Surrogate-model predictions

HfSiO4 [I41/amd], one Zn atom in place of a host Hf atom and the In-on-Si substitution on neighbouring sites
functional: surrogate HSE06
remark: shallow levels aren't counted
position of the +1/0 level above the VBM: 0.37 eV

hexagonal BN, nearest-neighbour pair of Mn occupying one B site and Ga at a site normally held by B
functional: ML-estimated HSE06
remark: shallow levels aren't counted
transition level for 0/-1 relative to the VBM: 3.24 eV

polar orthorhombic HfO2, Li on the Hf site next to an O_i interstitial
functional: surrogate HSE06
binding energy of the -1 complex: 1.6 eV

zinc-blende GaAs [F-43m], complex of In in place of one Ga atom and substitutional W on the Ga sublattice
functional: estimated HSE06
fixed-charge binding energy for In_Ga(0) + W_Ga(+2) → In_Ga–W_Ga(+2): 0 eV

rutile TiO2, Zr-on-Ti substitution and interstitial Cu on neighbouring sites
functional: estimated HSE06
binding energy (positive if they attract) (between neutral defects): 0.01 eV

monoclinic ZrO2, Si_i, q = 0
functional: surrogate r2SCAN
diffusion barrier: 2.31 eV

Al2O3 [C2/m], vacancy-mediated selenium diffusion, θ-phase, on O's site, paired with a vacancy of O, charge 0
functional: ML-predicted r2SCAN
migration barrier: 4.37 eV

Si3N4 [P63/m], Pd interstitial [+1], β-phase
functional: estimated HSE06
migration enthalpy: 0.26 eV

cubic InP [F-43m], titanium in place of one indium atom beside selenium substituting for phosphorus
functional: surrogate HSE06
binding energy (positive if they attract) (Se_P(+1) + Ti_In(+1) → Se_P–Ti_In(+2)): -0.45 eV

wurtzite AlN, complex of an interstitial O atom and Se occupying one N site at nearest-neighbour separation
functional: estimated HSE06
remark: shallow levels aren't counted
energy of the +1/-1 transition above the valence band top: 2.6 eV

β-Ga2O3, Zr_Ga-F_i complex
functional: ML-HSE06
remark: shallow levels aren't counted
+1/0 thermodynamic level (from VBM): 0.83 eV

CdTe [F-43m], Ti migration by the vacancy mechanism, zinc-blende, on Cd's site, paired with a vacancy of Cd, charge 0
functional: surrogate HSE06
migration enthalpy: 1.55 eV

4H-SiC, Cl substituting for Si next to the P-on-C substitution
functional: ML-HSE06
remark: shallow levels aren't counted
thermodynamic +2/+1 level above the valence band: 1.62 eV

B3 AlAs, C on the Al site next to Ga in place of one Al atom
functional: ML-HSE06
remark: shallow levels aren't counted
thermodynamic 0/-1 level above the valence band: 1.64 eV

low quartz (SiO2), Mg replacing a Si atom next to substitutional Y on the Si sublattice
functional: surrogate HSE06
energy gain upon Mg_Si(-1) + Y_Si(-1) → Mg_Si–Y_Si(-2): 0.15 eV

Si [Fd-3m], +2 state of interstitial Pd, diamond-cubic
functional: ML-estimated r2SCAN
long-range migration barrier: 0.63 eV

GaN, Cr_i(+2), wurtzite
functional: ML-HSE06
migration barrier: 1.41 eV

C [Fd-3m], Te on C's site next to interstitial vanadium (V, which isn't a vacancy)
functional: ML-predicted HSE
pairing energy ((Te_C-vanadium_i)²⁺ formed from Te_C⁺ + vanadium_i⁺, positive means attraction): 0.95 eV

GaP [F-43m], interstitial Sb with charge 0, zinc-blende
functional: ML-estimated r2SCAN
rate-limiting migration barrier: 0.76 eV

ZrSiO4 [I41/amd], Pt atom at an interstitial site, q = +2, zircon-type
functional: surrogate HSE06
migration barrier: 1.1 eV

zinc-blende SiGe, first-neighbour pair formed by C on the Si sublattice and Bi substituting for Si, an ordered alloy
functional: ML-predicted HSE06
binding energy with the Fermi level at the valence band's top: 0.2 eV

tetragonal SrTiO3, Cr_i defect paired with substitutional Si on the O site at nearest-neighbour distance
functional: ML-estimated HSE06
remark: shallow levels aren't counted
0/-1 ionization level above the VBM: 2.86 eV

rock-salt MgO, Mn atom at an interstitial site beside B at a Mg site
functional: ML-estimated HSE06
remark: shallow levels aren't counted
transition level above valence band (+4/+3): 1.49 eV

Hf0.5Zr0.5O2 in hafnia's polar orthorhombic form, with Hf and Zr in alternate (001) planes, nearest-neighbor pair of K substituting for Zr and C at a Hf site
functional: ML-estimated HSE06
binding energy for all-neutral constituents: 2.26 eV